Cu3ZnF8 (space group Cm); ML-r2SCAN; largest on-site spin moment (sphere-integrated): 0.8 μ_B
trigonal Bi4Zn4Eu2Ba3As2 (space group P-3m1); ML-r2SCAN+rVV10; largest on-site spin moment (sphere-integrated): 6.8 μ_B
tetragonal VWO9P2 (space group P4/ncc); ML-r2SCAN+U; largest on-site spin moment (sphere-integrated): 0.7 μ_B
monoclinic intermetallic LaYMn2Sn2 (space group C2); ML-r2SCAN; largest on-site spin moment (sphere-integrated): 4.0 μ_B
KCoF4 (space group P21/c); ML-r2SCAN+U; largest on-site spin moment (sphere-integrated): 3.1 μ_B
hexagonal intermetallic V2Mn3Ni (space group P6_3/mmc); ML-r2SCAN; largest on-site spin moment (sphere-integrated): 2.9 μ_B
monoclinic zirconium vanadium germanide ZrVGe2 (space group Cm); ML-r2SCAN; largest on-site spin moment (sphere-integrated): 1.2 μ_B
tetragonal ZnMn2Tm4Ba4Ge4O14 (space group I4_1/amd); ML-r2SCAN+U (remark: 4f moments left out); largest on-site spin moment (sphere-integrated): 4.0 μ_B
La4V2ZnIr10 (space group P4/mmm); ML-r2SCAN; largest on-site spin moment (sphere-integrated): 0.5 μ_B
rhombohedral radium magnesium iridium oxide Ra2MgIrO6 (space group R32); ML-r2SCAN; largest on-site spin moment (sphere-integrated): 1.2 μ_B
BaMg3Cu8(BO3)8 (space group P222); ML-r2SCAN+U; largest on-site spin moment (sphere-integrated): 0.7 μ_B
monoclinic cesium zinc cobalt fluoride Cs2ZnCoF6 (space group P2_1/c); ML-r2SCAN+U; largest on-site spin moment (sphere-integrated): 2.7 μ_B
orthorhombic rubidium manganese telluride Rb2Mn3Te4 (space group Ibam); ML-r2SCAN+rVV10; largest on-site spin moment (sphere-integrated): 4.3 μ_B
Ca8CuIn2 (space group C2/m); ML-r2SCAN; largest on-site spin moment (sphere-integrated): 0.2 μ_B
rhombohedral calcium vanadium bismuth telluride CaV2Bi7Te (space group R3m); ML-r2SCAN; largest on-site spin moment (sphere-integrated): 2.0 μ_B
FeNO4 (space group Pna21); ML-r2SCAN+U; largest on-site spin moment (sphere-integrated): 3.8 μ_B
orthorhombic Mn5H9Cl4FeN2 (space group Pnma); ML-r2SCAN+rVV10; largest on-site spin moment (sphere-integrated): 4.1 μ_B
orthorhombic intermetallic Ta2IrSn2 (space group Cmmm); ML-r2SCAN; largest on-site spin moment (sphere-integrated): 0.3 μ_B
monoclinic intermetallic CoMo2Rh (space group C2/m); ML-r2SCAN; largest on-site spin moment (sphere-integrated): 1.4 μ_B
tetragonal Ir2NiMnLa2Ba6 (space group P4/mmm); ML-r2SCAN; largest on-site spin moment (sphere-integrated): 3.9 μ_B
tetragonal intermetallic WIr3Pt4 (space group I4/mmm); ML-r2SCAN; largest on-site spin moment (sphere-integrated): 0.4 μ_B
MnRh5Cu2 (space group I4/mmm); ML-r2SCAN; largest on-site spin moment (sphere-integrated): 3.6 μ_B
Mg4NiF7 (space group P-1); ML-r2SCAN+U; largest on-site spin moment (sphere-integrated): 1.3 μ_B
tetragonal Ca2Mn4Al3Cu4Si3Ni3 (space group P-4m2); ML-r2SCAN; largest on-site spin moment (sphere-integrated): 3.5 μ_B